Machine-learning estimates for materials that may not exist.

| Compound | Symmetry | Theory | me* [m_0] |
|---|---|---|---|
| Fr2(NH3)H2 | Cm | ML-r2SCAN | 0.63 |
| Na2Si(NH2)6 | R-3 | ML-r2SCAN | 0.51 |
| La3N4H3 | P2/m | ML-r2SCAN | 0.79 |
| Cs2Y(CO3)(AsO4) | P2_1/m | ML-r2SCAN | 0.59 |
| (NH4)2ZnF4 | P2_1/c | ML-r²SCAN+rVV10 | 0.52 |
| KCrO3F | P2_1/c | ML-r2SCAN | 13.6 |
| ZnIn3BPdO9 | Aea2 | ML-HSE06 with spin-orbit coupling where it matters, over all directions | 0.85 |
| Rb5UAuSeI6F2 | I4/mmm | ML-r²SCAN+rVV10 | 12.8 |
| Ca2TbWO4F5 | P-1 | ML-r2SCAN | 5.2 |
| BaScAuSe3 | C2 | ML-r²SCAN+rVV10 | 0.79 |
| BiPaS4 | C2/m | ML-r²SCAN+rVV10 | 4.4 |
| BaLa5Cr5SiO18 | P3 | ML-r²SCAN+U | 2.57 |
| IrSF | R3m | ML-r²SCAN+rVV10 | 1.21 |
| K2Co2PdSe4 | Fmmm | ML-r²SCAN+rVV10 | 1.03 |
| CsV(SeO4)2 | R-3 | ML-r²SCAN+U | 8.4 |
| K8Na2In2GeS10 | Pm | ML-r²SCAN+rVV10 | 0.48 |
| Nb3NiS6O22 | Pmn2_1 | ML-r2SCAN | 6.3 |
| SrSn(BO3)2 | R-3 | ML-r2SCAN | 0.69 |
| Nd6NpO12 | R-3 | ML-r2SCAN | 19.7 |
| Pd2HgF6 | P-1 | ML-r²SCAN+rVV10 | 1.69 |
| GdFe12WO22 | P-31c | ML-r²SCAN+U | 3.4 |
| TlRbGa2Br4 | P2/m | ML-r²SCAN+rVV10 | 0.37 |
| Li8Mg24Cu7AuS32 | R3m | ML-r2SCAN | 0.51 |
| CsSrVS4 | P21/m | ML-r²SCAN+rVV10 | 2.18 |